These calculated values have been blurred a little, so none is exact

According to approximate HSE06, B substituting for C adjacent to substitutional Sn on the C site in cubic diamond (C) has a transition level below conduction band (+1/0) of 3.74 eV.
At the approximate r2SCAN level, Fe_int carrying total charge +3 in HfO2 in P21/c (monoclinic, unpaired electrons: 3) (remark: If the spin changes on the way, to 5 unpaired electrons, the barrier in r2SCAN could be as low as 3.09 eV; If the spin changes on the way, to 5 unpaired electrons, the barrier in HSE06 could be as low as 2.86 eV) shows a rate-limiting migration barrier (in all three dimensions) of 3.07 eV.
At the approximate HSE06 level, the Zr-on-Al substitution paired with the H_i defect at nearest-neighbour distance in α-Al2O3 shows a charge-conserving binding energy for Zr_Al(+1) + H_i(-1) → Zr_Al–H_i(0) of 2.05 eV.
According to approximate HSE06, a vacant Be site and the Be vacancy side by side in wurtzite BeO (remark: v_Be–v_Be(+2) can rearrange into a lower defect; v_Be–v_Be can rearrange into a lower defect) has a binding energy (positive if they attract) (v_Be(+1) + v_Be(+1) → v_Be–v_Be(+2)) of -0.38 eV.